TiGa4Zn3 (I4/mmm); ML-r2SCAN; interband ε2 (0.5 eV): 61
BaYb2F8 (C2/m); ML-r2SCAN; hole density of states mass: 19.1 m_e
Ba<sub>2</sub>RuAuN (P4/mmm); ML-r²SCAN+rVV10; Debye temperature: 231 K
C<sub>30</sub>H<sub>28</sub>S<sub>2</sub> (P-1); ML-r²SCAN with spin–orbit coupling; valence spin splitting coefficient α: 0.0000 eV Å
MgMn (P-1); ML-r2SCAN; resistivity times mean free path: 26.1 ×10⁻¹⁶ Ω m²
CaTiO<sub>3</sub>(001) (orthorhombic perovskite structure)/Tl(0001) interface; ML-r²SCAN+rVV10 (remark: this method failed a lab check); contact angle: 84 degrees
Zn<sub>2</sub>AuGa (P4/mmm); ML-r2SCAN; elastic constant (C66): 24.3 GPa
rhombohedral CaPdF<sub>6</sub>(01-12)/orthorhombic Al<sub>2</sub>TiO<sub>5</sub>(010) interface; ML-r²SCAN+rVV10; shortest distance across: 1.90 Å